Estimates, from a fitted model

Columns: ML-estimated formation energy [eV atom⁻¹]; ML-estimated atomic volume [Å³/atom]; ML-estimated Young modulus [GPa]
AgB2 (silver diboride): 0.17, 10.0, 230
Ho3Co5SiO13: -2.5, 10.7, 198
Ni2Ge (dinickel germanide): -0.31, 11.6, 135
BaLiAlH6: -0.41, 11.5, 62
Ce2Sm3Cl3O6: -3.6, 17.2, 118
CsGaF4: -3.1, 16.8, 48.5
Ag5Al3F14: -2.6, 12.7, 57
NaV4Te10 (C2/m, #12): -0.44, 26, 37.1